Provenance: each value below was estimated by a machine-learned model emulating the named method, and none was calculated or measured. Some random noise has been added.

The energy of segregation (dopant at the optimal interface site minus dopant in the semiconductor) that ML-predicted r2SCAN assigns to substitutional Al where Sb meets Ge(001) (remark: an idealized interface) is -0.6 eV.
If ML-predicted r2SCAN is used for Ni at an interstitial site at the interface between YIn and Si(111) (remark: an idealized interface), the resulting best-site segregation energy (interface minus semiconductor interior) is -1.7 eV.
With ML-predicted r2SCAN, the segregation energy per dopant atom for the S interstitial placed at the Mg2La-on-Si(111) interface (remark: an idealized interface) is about -3.3 eV.
Within ML-predicted r2SCAN, the interface segregation energy for an extra Nb atom between lattice sites at the Nb3Au2/Ge(001) interface (remark: an idealized interface) comes to -2.5 eV.
Next is interstitial Au at the plane of contact between HfGe (FeB type) and Si(110) (remark: an idealized interface), where ML-predicted r2SCAN puts the interface segregation energy (lowest-energy interface site minus semiconductor bulk site) at about -2.43 eV.
The segregation energy for the Sn-on-Si substitution at the Cu2As/Si(001) interface (remark: an idealized interface), according to ML-predicted r2SCAN, is 0.0 eV.
The value we adopt for the ML-predicted r2SCAN segregation energy per atom (most stable interface position minus a position inside the semiconductor) of one Zn atom in an interstitial position at the junction of WB and Si(001) (remark: an idealized interface) is about -1.9 eV.
We consider one Cr atom in an interstitial position at the interface of Ge(110) with an overlayer of ErSi (CrB type) (remark: an idealized interface), for which the ML-predicted r2SCAN dopant segregation energy is -3.1 eV.
Applied to C occupying one Si site at the interface between ZrGe and SiGe(110) (remark: an idealized interface), ML-predicted r2SCAN gives the interfacial segregation energy as -1.34 eV.
Method: ML-predicted r2SCAN; property: interfacial segregation energy (energy at the preferred interface site, taking the semiconductor interior as zero); structure: a single Pt interstitial at the interface between YZn (relaxed from COD 1541248) and SiGe(001) (remark: an idealized interface); value: -2.76 eV.
The ML-predicted r2SCAN data give the segregation energy (minimum dopant energy over interface sites minus its energy within the semiconductor) for Yb on Si(110) with substitutional Te on the Si site at the interface (remark: an idealized interface) as -2.9 eV.
The ML-predicted r2SCAN data give the interfacial dopant segregation energy for Pt at an interstitial site sitting between the amorphous Si0.9Ge0.1O2 film and the Si(001) surface (remark: an idealized interface; a learned potential made the glass) as 0.1 eV.
The ML-predicted r2SCAN result for the segregation energy per atom (most stable interface position minus a position inside the semiconductor) of one Hf atom in an interstitial position at the Ge(110) face beneath a layer of Er3Si5 (remark: an idealized interface) is -2.3 eV.
For one Mg atom in place of a host Si atom at the interface of YPb2 (relaxed from COD 1523371) on Si(001) (remark: an idealized interface), ML-predicted r2SCAN gives the dopant segregation energy (best interface site relative to the semiconductor interior, negative if the interface is preferred) as about -2.50 eV.
Going by ML-predicted r2SCAN, the dopant segregation energy (positive if the dopant prefers the semiconductor interior to every interface site) for substitutional Se on the Si site at the Si(111) face beneath a layer of YCu2 (relaxed from COD 2310298) (remark: an idealized interface) should be about -2.7 eV.
Property: solute segregation energy (energy with the dopant at its preferred interface site less that with it in the semiconductor); system: Ge at a site normally held by Si placed at the NbCrN (relaxed from COD 1528599)-on-Si(001) interface (remark: an idealized interface); ML-predicted r2SCAN value: about 0.2 eV.
